Machine-learning estimates, not calculations

- P4/mbm V3B2(100) on Cmcm CaAg(111): ML-estimated r2SCAN+rVV10 work of separation 2.76 J/m²
- SrRuO3(100)/TiAl3(001): ML-estimated r2SCAN+rVV10 work of separation 2.95 J/m²
- MoSi2(001)/ScPtSb(100): ML-estimated r2SCAN+rVV10 (remark: this method failed a lab check: work of separation) work of separation 2.44 J/m²
- ErSb(100)/NbP(001): ML-estimated r2SCAN+rVV10 work of separation 2.55 J/m²
- CaZn2P2(10-11)/CaZn2As2(10-11): ML-estimated r2SCAN+rVV10 work of separation 1.29 J/m²
- Ag(110)/AcH2(111): ML-estimated r2SCAN+rVV10 work of separation 1.57 J/m²
- Ti2GaC(0001)/NbAs(001): ML-estimated r2SCAN+rVV10 work of separation 4.31 J/m²
- Fm-3m Co2MnSi(111) on P2/c ZnWO4(110): ML-estimated r2SCAN+rVV10 (remark: this method failed a lab check: work of separation) work of separation 2.22 J/m²
- WB2(10-12)/TbHg(110): ML-estimated r2SCAN+rVV10 work of separation 2.85 J/m²
- Pt2Si3(10-10)/TiAl3(001): ML-estimated r2SCAN+rVV10 work of separation 3.06 J/m²
- TiN(100)/In6WO12(0001): ML-estimated r2SCAN+rVV10 (remark: this method failed a lab check: work of separation) work of separation 1.68 J/m²
- P-3m1 NiTe2(0001) on I41md NbP(103): ML-estimated r2SCAN+rVV10 work of separation 0.89 J/m²
- hexagonal NbN(10-10)/Na3OCl(100): ML-estimated r2SCAN+rVV10 (remark: this method failed a lab check: work of separation) work of separation 1.5 J/m²
- tetragonal MoO2(100)/GeSe(100): ML-estimated r2SCAN+rVV10 (remark: this method failed a lab check: work of separation) work of separation 0.36 J/m²
- MgBr2(0001)/Y3TaO7(110): ML-estimated r2SCAN+rVV10 work of separation 0.32 J/m²
- Nb3Al2C(100)/Co2Si(100): ML-estimated r2SCAN+rVV10 work of separation 5.5 J/m²
- Pa(110)/CuNbO3(021): ML-estimated r2SCAN+rVV10 (remark: this method failed a lab check: work of separation) work of separation 3.48 J/m²
- P2/c ScTaO4(110) on Fm-3m Li2Se(110): ML-estimated r2SCAN+rVV10 work of separation 0.67 J/m²
- Fm-3m Co(110) on Fd-3m HfW2(110): ML-estimated r2SCAN+rVV10 work of separation 5.13 J/m²
- NbSb2(20-1)/Y2C(0001): ML-estimated r2SCAN+rVV10 work of separation 2.6 J/m²
- Nb(111)/GaGeTe(0001): ML-estimated r2SCAN+rVV10 (remark: this method failed a lab check: work of separation) work of separation 1.72 J/m²
- Zr3AlN(021)/BaS3(001): ML-estimated r2SCAN+rVV10 (remark: this method failed a lab check: work of separation) work of separation 3.36 J/m²
- P63mc ZnO(10-10) on I41/amd TiO2(112): ML-estimated r2SCAN+rVV10 work of separation 0.97 J/m²
- PdCoO2(0001)/hexagonal Si3N4(10-10): ML-estimated r2SCAN+rVV10 (remark: this method failed a lab check: work of separation) work of separation 3.94 J/m²
- P3121 Te(10-10) on Pa-3 PtAs2(100): ML-estimated r2SCAN+rVV10 work of separation 0.9 J/m²
- LaPb3(110)/LiTl(110): ML-estimated r2SCAN+rVV10 work of separation 1.14 J/m²
- P42/mnm IrO2(100) on Pca21 ZrO2(110): ML-estimated r2SCAN+rVV10 (remark: this method failed a lab check: work of separation) work of separation 1.69 J/m²
- F-43m GaAs(111)A on Fd-3m Si(111): ML-estimated r2SCAN+rVV10 work of separation 1.91 J/m²
- ZrB2(10-11)/FeSi(110): ML-estimated r2SCAN+rVV10 (remark: this method failed a lab check: work of separation) work of separation 3.48 J/m²
- Ti8C5(01-12)/CoB(110): ML-estimated r2SCAN+rVV10 work of separation 4.4 J/m²
- Mo5Ge3(110)/ZnWO4(010): ML-estimated r2SCAN+rVV10 (remark: this method failed a lab check: work of separation) work of separation 1.24 J/m²
- LaNi2(110)/AlB2(0001): ML-estimated r2SCAN+rVV10 work of separation 3.68 J/m²